| formula | symmetry | system | method | remark | formation energy with Fermi level in mid gap [eV] |
|---|---|---|---|---|---|
| zinc-blende BeTe | - | substitutional Si on the Be site (Si_Be), in the growth regime where the defect forms most readily | ML-r2SCAN with HSE06 band edges | further charges may be stable | 2.18 |
| Sr₂GaNbO₆ | I4/m, No. 87 | substitutional La on the Sr site (La_Sr), in the growth regime where the defect forms most readily | ML-r2SCAN with HSE06 band edges | further charges may be stable | -0.92 |